Surrogate-model predictions

Calculations on TiAl(101) [P4/mmm] deposited on SiO2(01-11) [P3221] with ML-predicted r²SCAN+rVV10 (remark: this method failed a lab check: work of separation) yield a work of separation of 2.21 J/m².

With ML-predicted r²SCAN+rVV10, we obtain for Al3Sc(111) on TiN(110) (rock salt structure) (remark: this method has passed no lab check, and failed one on pairs that react) a work of separation of 2.71 J/m².